Machine-learning estimates, not calculations

According to ML-predicted r2SCAN+rVV10, cubic Ir (110) on a fcc Cu (110) substrate has a work of separation of 4.19 J/m².
At the ML-predicted r2SCAN+rVV10 level, Pbca PdSe2(001) on Pmmm KAuO2(010) shows a work of separation of 0.34 J/m².
According to ML-predicted r2SCAN+rVV10, hexagonal WSe2 (0001) on a cubic Mg2Sn (111) substrate has a work of separation of 0.39 J/m².
At the ML-predicted r2SCAN+rVV10 level, hexagonal K3Bi (10-10) on a trigonal SrMg2Sb2 (0001) substrate shows a work of separation of 0.47 J/m².